Estimated by a model fitted to DFT

crystal	case	method	remark	+1/0 ionization level above the VBM [eV]
monoclinic HfO2	Na on Hf's site next to interstitial Cu	surrogate HSE06	shallow levels aren't counted	0.76